These calculated values have been blurred a little, so none is exact.

For B substituting for Ge in plane 3 (site 3, 3 Ge and 1 Si neighbors) at the a-Ti0.50(Si,Ge)0.50/Si0.5Ge0.5 interface, sample 13, the approximate HSE06 + SOC change in n-type Schottky barrier height is 0.3 eV.
Note that the approximate r²SCAN (VASP, unrelaxed, cells: 2, k points: 2) change in n-type Schottky barrier height for P for Si in plane 1 (site 3, with 4 Ti and 2 Si as neighbours) at a contact of amorphous Ti0.50(Si,Ge)0.50 on Si0.5Ge0.5, sample 6 is about -0.15 eV.
We report the approximate r²SCAN (Ansatz, on VASP's structure) change in n-type Schottky barrier height for substitutional As on Ge site 5 (3 Ti, 2 Ge and 1 Si neighbors) in the amorphous Ti0.33(Si,Ge)0.67 contact film on Si0.5Ge0.5 (sample 4) as -0.17 eV.
Approximate r²SCAN (Ansatz, on VASP's structure) | S for Si in the film (site 2, with 5 Ti and 3 Si as neighbours) at a contact of amorphous Ti0.50Si0.50 on Si, sample 1 | change in n-type Schottky barrier height | 0.05 eV
Question: For the Se-doped a-Ti0.50Si0.50/Si contact (sample 20, dopant on Si site 1 in plane 1, with 4 Si neighbors), what is the change in n-type Schottky barrier height in approximate HSE06 + SOC? Answer: about -0.4 eV.
Note on the Sb-doped a-Ti0.50Ge0.50/Ge contact (sample 1, dopant on Ge site 1 in plane 4, with 4 Ge neighbors): change in n-type Schottky barrier height with approximate r²SCAN (VASP, relaxed, spin orbit: False) is -0.7 eV.
For the Se-doped a-Ti0.50Si0.50/Si contact (sample 21, dopant on Si site 2 in plane 3, with 4 Si neighbors), the change in n-type Schottky barrier height expected from approximate HSE06 + SOC is -0.77 eV.
According to approximate r²SCAN (Ansatz, on VASP's structure, k points: 4), the change in n-type Schottky barrier height for S for Ge in plane 3 (site 3, with 3 Ge and 1 Si as neighbours) at a contact of amorphous Ti0.62(Si,Ge)0.38 on Si0.5Ge0.5, sample 4 equals about -0.3 eV.
If approximate HSE06 + SOC is used for B_i in the a-Ti0.33(Si,Ge)0.67 layer of a contact to Si0.5Ge0.5 (site 2, coordination shell of 1 Ti, sample #4), the resulting change in n-type Schottky barrier height is 0.0 eV.
The approximate r²SCAN (VASP, relaxed) prediction for the change in n-type Schottky barrier height of a-Ti0.50(Si,Ge)0.50/Si0.5Ge0.5 (wide contact sample 1, dopant: S on Ge, plane 2, site 3, NN: 2 Ge, 2 Si) is 0.0 eV.
If approximate r²SCAN (VASP, relaxed) is used for the Ga-doped a-Ti0.33Si0.67/Si contact (sample 1, dopant on Si site 1 in plane 4, with 4 Si neighbors), the resulting change in n-type Schottky barrier height is 0.5 eV.
The table lists the approximate r²SCAN (VASP, unrelaxed) change in n-type Schottky barrier height for arsenic replacing silicon at site 1 (surrounded by 1 Ti and 4 Si) in atomic plane 2 of sample 11 of an amorphous Ti0.50Si0.50 contact on silicon as about -0.12 eV.
What does approximate r²SCAN (VASP, relaxed, k points: 4, spin orbit: False) give for the change in n-type Schottky barrier height of the Sn impurity occupying Si site 3 in the amorphous Ti0.50Si0.50 contact film on Si (sample 23, neighbouring atoms: 5 Ti and 2 Si)? about -0.07 eV.
The approximate HSE06 (VASP, unrelaxed, k points: 2) change in n-type Schottky barrier height for Ga substituting for Ge in the film of an amorphous Ti0.50(Si,Ge)0.50 contact on Si0.5Ge0.5 (site 1, 5 Ti and 1 Ge neighbors, sample 13) is about 0.0 eV.
In this work, the change in n-type Schottky barrier height for Se for Si in plane 2 (site 3, with 1 Ti, 2 Ge and 2 Si as neighbours) at a contact of amorphous Ti0.62(Si,Ge)0.38 on Si0.5Ge0.5, sample 2 at the approximate HSE06 + SOC level is -0.20 eV.
